- LaAgW2O8 [C2/m, monoclinic], at 300 kelvin: ML-DFT (r2SCAN) lattice contribution to thermal conductivity in the isotopically pure limit 1.32 W/m-K
- SrBiAlS4 [P21/m, monoclinic]: ML-DFT (r2SCAN) conduction-band effective mass 0.70 m0
- Zr3In [P4/mmm, tetragonal]: ML-r2SCAN+rVV10 intraband plasma frequency 3.61 eV
- film of Zr2Si on diamond(110): ML-r2SCAN with HSE06 band edges (remark: this method failed a lab check) barrier height Φ_Bn 4.29 eV
- TcTeS [P3m1, trigonal]: ML-r2SCAN+rVV10 intraband plasma frequency 0.96 eV
- amorphous La0.7Ra0.3O1.16N0.13 on GaN: ML-r2SCAN with hybrid band edges (remark: a learned potential made the glass; this method failed a lab check) electron injection barrier 0.76 eV
- Ca2TiSnO6 [C2/m, monoclinic]: ML-hybrid DFT (HSE06) predicted band gap 4.71 eV
- SrMg2As2(0001) with a CuAl2(110) overlayer: ML-r2SCAN+rVV10 with HSE06 band edges (remark: this method failed a lab check) barrier height Φ_Bn 0.80 eV
- BaHI(001) on SrSe(100): ML-r2SCAN+rVV10 with HSE06 band edges valence band offset of BaHI with respect to SrSe -0.84 eV
- BeInAl2AsSe3S [P1, triclinic], N at the Se position (N_Se): an ML model of the study of a defect (r2SCAN, against HSE06's band edges, with one trapped carrier's self-interaction removed) (remark: further charges may be stable) E_f(defect) at E_F = (E_V + E_C)/2 for the most favorable chemical potentials 2.05 eV
- MgAl2SiN4 [I-42m, tetragonal], Li at the Mg position (Li_Mg), at the chemical potential limit most favorable to the defect: ML-r2SCAN with HSE06 band edges (remark: further charges may be stable) midgap formation energy 1.15 eV
- Cu(BF4)F [C2/c]: ML-hybrid DFT (HSE06) predicted band gap 5.11 eV